Within ML-HSE06, interstitial Zn in Zn2TiO4 (Pnma) (remark: further charges may be stable) is found to have a transition level above valence band (+1/0) of 3.90 eV.

Within ML-r2SCAN, ZnF2·2H2O (C2/m) is found to have an estimated band gap of 5.11 eV.